Machine-learning estimates, not calculations

3C-SiC, vacancy-mediated vanadium diffusion on the Si sublattice, -1 charge state by surrogate hybrid DFT (HSE06) → migration barrier 4.91 eV